{"formula": "Ga3AuCa4", "sg": "Pmm2", "xc": "ML-r2SCAN meta-GGA", "bulk modulus [GPa]": 42}
{"formula": "HfCo/SiGe (001) contact", "xc": "ML-r2SCAN meta-GGA", "energy per unit interface area [J/m^2]": 0.6}
{"formula": "PtZrH glass (atomic ratio Pt:Zr:H = 40:31:29, density 1.929 g/cm³)", "xc": "ML-r2SCAN+rVV10", "remark": "a learned potential made the glass", "energy of formation ΔE_f [eV per atom]": -0.8}
{"formula": "Zr4Ga2S", "sg": "C2/m", "xc": "ML-r2SCAN meta-GGA", "plasma frequency [eV]": 3.3}